# Neural-network predictions for real and hypothetical materials

crystal; space group; method; spin splitting of the conduction band [meV]
N24H20AlCl4P; I-4; ML-r2SCAN + spin-orbit coupling; 0.0
Sn2B2S5; P41212; ML-r2SCAN + spin-orbit coupling; 30.5
NaNpO₂Se; P4mm; ML-r2SCAN + spin-orbit coupling; 1.9
cesium niobate; P1̄; ML-r2SCAN + spin-orbit coupling; 0.0
ordered BiBr₁.₂Cl₁.₈; P3̄c1; ML-r2SCAN + spin-orbit coupling; 0.0
Ba₂MgAsP; Cmc2₁; ML-r2SCAN + spin-orbit coupling; 0.0
CsPbBi; P2₁2₁2₁; ML-r2SCAN + spin-orbit coupling; 93.8
Sr₂YSmS₆; R3̄; ML-r2SCAN + spin-orbit coupling; 0.0
C5H12Cl2N4OZn; P-1; ML-r2SCAN + spin-orbit coupling; 0.0
Si₈H₁₈O₃S₃Cr; P1; ML-r2SCAN + spin-orbit coupling; 0.1
Ca₂ThZrO₆; P2₁/c; ML-r2SCAN + spin-orbit coupling; 0.0
Bi₄Te₄Mo₂S₁₅O₅; P1̄; ML-r2SCAN + spin-orbit coupling; 0.0
Ca₂ScIn₄PoBr₉; P2₁; ML-r2SCAN + spin-orbit coupling; 24.7
CH4FNiNa3O7P2; P21/m; ML-r2SCAN + spin-orbit coupling; 0.0
K₂PaTaO₆; P4mm; ML-r2SCAN + spin-orbit coupling; 22.8
C₅H₇LiO₂; P2₁/c; ML-r2SCAN + spin-orbit coupling; 0.0
SrMnV2Se2O9; Pnma; ML-r2SCAN + spin-orbit coupling; 0.0
ScNbS₄; P2/m; ML-r2SCAN + spin-orbit coupling; 0.0
K₂AlHCl₄; P4/mmm; ML-r2SCAN + spin-orbit coupling; 0.0
C₈H₆CaO₅; P2₁/c; ML-r2SCAN + spin-orbit coupling; 0.0
TlNa2PO2S2; C2; ML-r2SCAN + spin-orbit coupling; 25.1
Sm₂(SiO₃)₃; P1̄; ML-r2SCAN + spin-orbit coupling; 0.0
Rb4BaNbTlS8; I-4; ML-r2SCAN + spin-orbit coupling; 0.2
CHTlN4O; P21/c; ML-r2SCAN + spin-orbit coupling; 0.0
UAs₂O₈; Pnma; ML-r2SCAN + spin-orbit coupling; 0.0
C24H22ClNO3; P1; ML-r2SCAN + spin-orbit coupling; 0.0
Re5Cl9O10F6; P21/c; ML-r2SCAN + spin-orbit coupling; 0.0
Rb₅OClBr₂; Immm; ML-r2SCAN + spin-orbit coupling; 0.0
MgSi₂B₁₂; Pccn; ML-r2SCAN + spin-orbit coupling; 0.0
KRbSiSeTe₂; C2/m; ML-r2SCAN + spin-orbit coupling; 0.0
NaCa2LaSe4; P2/m; ML-r2SCAN + spin-orbit coupling; 0.0
RaClF; P4/nmm; ML-r2SCAN + spin-orbit coupling; 0.0